* yttrium zirconium silicon oxynitride glass (Zr/(Y+Zr+Si) = 0.19, Si/(Y+Zr+Si) = 0.06, N/(N+O) = 0.18): ML-r²SCAN+rVV10 (remark: a learned potential made the glass) modulus of elasticity 114 GPa
* CuGe3 in Cmce: ML-r²SCAN, quasi-harmonic to first order mean linear thermal expansion coefficient at 300 K from r2SCAN 14.1 ×10⁻⁶ K⁻¹
* Hf6 N7 Rb1(10-10) surface in P3m1, No. 156: ML-r²SCAN specific surface energy 1.53 J m-2
* CoSiF6·6H2O in P-1, No. 2: ML-HSE06 ε_inf 2.07
* MgPa2O6 in P321: ML-r²SCAN+U hole effective mass 2.25 m_0
* amorphous Nb60Al40 oxide: ML-r²SCAN+rVV10 (remark: a learned potential made the glass) density 4.04 g/cm^3
* cubic LaSn3(111)/tetragonal CdAs2(100): ML-r²SCAN+rVV10 with HSE06 band edges (remark: this method failed a lab check) n-SBH 0.11 eV
* Al4 As4 Se1 Zn1 in R3m, No. 160: ML-GW (G0W0@r²SCAN) estimated bandgap energy 2.63 eV